* Ag1 As2 In3 Se2 in P-4m2, #115: ML-r²SCAN+rVV10 formation energy -0.41 eV/atom
* β-(InxGa1−x)2O3 (x = 0.125)/β-(AlxGa1−x)2O3 (x = 0.375) interface (substrate: β-Al0.5Ga1.5O3(010)): an ML model of a dielectric-dependent hybrid with spin–orbit coupling (remark: this method failed a lab check) Ev(β-In0.25Ga1.75O3) - Ev(β-Al0.75Ga1.25O3) -0.03 eV
* CoAl/GaN(000-1): ML-r²SCAN with HSE06 band edges (remark: this method failed a lab check) electron barrier height 0.20 eV
* non-crystalline Al23.9Ti13.4O62.7: ML-r²SCAN (remark: a learned potential made the glass) DC dielectric constant 14.5
* Fe1 Te3 Y1 in Pnma, #62, Mg at the Y position: ML-r²SCAN with HSE06 band edges (remark: further charges may be stable) acceptor ionization energy (0/-) 0.05 eV
* ZrSi(210) (FeB type) with a Ti(0001) overlayer: ML-r²SCAN+rVV10 (remark: this method failed a lab check) reversible work per unit area to separate the interface into two free surfaces 3.69 J/m^2
* I6 K1 Na2 Y1 in R3, #146: ML-r²SCAN+rVV10 formation energy -1.55 eV/atom
* non-crystalline antimony-selenium (27 at.% Sb and 73 at.% Se): ML-HSE (remark: a learned potential made the glass) estimated bandgap without tail states 1.38 eV
* monoclinic InTaO4(110)/orthorhombic Zn2SnO4(010) [spinel (110)] stack: ML-r²SCAN+rVV10 (remark: this method failed a lab check) work per unit area to separate the interface into two free surfaces 2.09 J/m^2
* amorphous Si54Ta35Al11 oxynitride with 17% N: ML-r²SCAN (remark: a learned potential made the glass) estimated E_gap (incl. tail states) 2.82 eV
* C2 In1 Sn1 V4 in P-6m2, #187: ML-r²SCAN formation energy -0.40 eV/atom
* InGa2N3 in Cmc21, Mg on In's site: ML-HSE (remark: further charges may be stable) acceptor ionization energy (0/-) 0.12 eV